Machine-learning estimates, not calculations

2H-WSe2, nearest-neighbour pair of Mg at a site normally held by W and substitutional Zn on the W site; ML-estimated HSE06 (remark: shallow levels aren't counted); -2/-3 transition level relative to the CBM (downward) 0.29 eV
wurtzite GaN (P63mc), P_Ga substitutional defect adjacent to the F interstitial; ML-HSE06; complex binding energy for total charge +1 1.11 eV
diamond-cubic Ge (Fd-3m), Te on the Ge sublattice adjacent to the Ge vacancy; ML-estimated HSE06 (remark: shallow levels aren't counted); transition level for -1/-2 relative to the VBM 0.43 eV
molybdenite (MoS2) (P63/mmc), nearest-neighbor pair of substitutional nitrogen on the sulfur sublattice and potassium substituting for molybdenum; ML-HSE06 (remark: shallow levels aren't counted); 0/-1 ionization level above the VBM 0.6 eV
alpha-Al2O3, complex of a single Y atom replacing Al and Ta on the Al sublattice at nearest-neighbour separation; estimated HSE06; association energy for Ta_Al(-1) + Y_Al(0) → Ta_Al–Y_Al(-1) 0.69 eV
SiC (P63mc), vacancy-assisted Cr on Si sites (with V_Si) carrying total charge +1, 4H; estimated r2SCAN; long-range migration barrier 4.97 eV
InP (F-43m), -2 state of Se(P) diffusing via V(P), zinc-blende; ML-r2SCAN; activation energy for migration 2.42 eV
HfZrO4 (Pc), nearest-neighbor pair of a W atom occupying a Zr site and Sc at a Hf site, an ordered alloy; estimated HSE06 (remark: shallow levels aren't counted); (-2/-4) level measured from the valence band maximum 5.17 eV
h-BN (P63/mmc), complex of aluminum at a boron site and a phosphorus atom occupying a nitrogen site; ML-HSE06 (remark: shallow levels aren't counted); transition level above valence band (+2/+1) 0.86 eV
GeO2 (P3121), phosphorus migration by the interstitial mechanism, α-quartz, charge +3; surrogate r2SCAN; migration barrier 1.59 eV
fluorite-type CoSi2, O_Si with a neighbouring V_Si; ML-r2SCAN; diffusion barrier 1.88 eV
monoclinic ZrO2, Si on Zr's site next to interstitial Na; estimated HSE06; pair binding energy (Si_Zr(0) + Na_i(+1) → Si_Zr–Na_i(+1)) 0.76 eV
TaN (P-6m2), Se substituting Ta and migrating via a Ta vacancy, WC-type; ML-estimated r2SCAN; rate-limiting migration barrier 3.7 eV
hexagonal La2O3 (P-3m1), Na_La-Sn_La pair; ML-predicted HSE06; pair binding energy at total charge -1 0.44 eV
monoclinic HfO2, C_O-W_Hf complex; ML-predicted HSE06; binding energy of the pair in charge state +8 -2.31 eV
Y3Al5O12 (Ia-3d), As in interstitial configuration with charge +3, garnet; ML-predicted HSE06; migration barrier 1.24 eV
zinc-blende ZnTe, Pd on interstitial sites [+1]; ML-predicted HSE06; migration barrier 0.27 eV
GaP (F-43m), F migration by the vacancy mechanism, zinc-blende, on P's site, paired with a vacancy of P, charge +3; estimated HSE06; activation energy for migration 2.45 eV
wurtzite AlN, C_N-Te_N complex; ML-HSE06; binding energy, neutral complex from neutral partners 4.41 eV
rhombohedral LaAlO3 (R-3c), Ca_La substitutional defect paired with Re on the La sublattice at nearest-neighbour distance; estimated HSE06; pair binding energy for a Fermi level at the conduction band's bottom -0.19 eV
fluorite CaF2, complex of Se on the F site and an extra, interstitial O atom; estimated HSE06 (remark: shallow levels aren't counted); energy of the +1/0 transition below the conduction band bottom 5.93 eV
diamond cubic Si, nearest-neighbour configuration of the Ag_Si substitutional defect and the Se-on-Si substitution; surrogate HSE06 (remark: shallow levels aren't counted); distance of the +1/0 level below the conduction band 0.72 eV
bixbyite Y2O3, Cu on Y's site next to Hf on Y's site; estimated HSE06; binding energy (attraction positive) for Cu_Y(-1) + Hf_Y(+1) → Cu_Y–Hf_Y(0) 0.52 eV
anatase TiO2, substitutional Cl on the O sublattice paired with W replacing a Ti atom; estimated HSE06; association energy for Cl_O(+1) + W_Ti(+1) → Cl_O–W_Ti(+2) -0.23 eV
zinc-blende GaAs, In_Ga substitutional defect immediately neighbouring an extra Na atom between lattice sites; ML-estimated HSE06; stabilization energy of the pair in In_Ga(0) + Na_i(+1) → In_Ga–Na_i(+1) 0.04 eV
YF3, diffusing Sc interstitials in the +3 charge state, orthorhombic; ML-predicted r2SCAN; migration barrier 1.91 eV
β-Si3N4, complex of Si at a N site and a Ta atom occupying a Si site; ML-HSE06; binding energy of the complex formed via Si_N(+1) + Ta_Si(+1) → Si_N–Ta_Si(+2) -0.28 eV
bulk 2H-WS2, nearest-neighbour pair of substitutional Se on the S site and B at a site normally held by W; estimated HSE06 (remark: shallow levels aren't counted); (0/-1) level measured from the valence band maximum 0.18 eV
β-Ga2O3, Sc occupying one Ga site and substitutional W on the Ga site side by side; estimated HSE06 (remark: shallow levels aren't counted); ε(+2/+1) above the valence band maximum 2.38 eV
CuAu-I ordered InGaAs2 (P-4m2), nearest-neighbor pair of silicon in place of one gallium atom and substitutional germanium on the gallium sublattice, an ordered alloy; ML-predicted HSE06; binding energy (positive if they attract) (Ge_Ga(+1) + Si_Ga(+1) → Ge_Ga–Si_Ga(+2)) -0.28 eV
Co (P63/mmc), Co-site B with an adjacent Co vacancy, hcp; surrogate r2SCAN; energy barrier for diffusion (excluding formation) 0.85 eV
α-quartz SiO2, interstitial H and a single Al atom replacing Si on neighbouring sites; ML-HSE06; binding energy of the complex formed via Al_Si(-1) + H_i(-1) → Al_Si–H_i(-2) -0.9 eV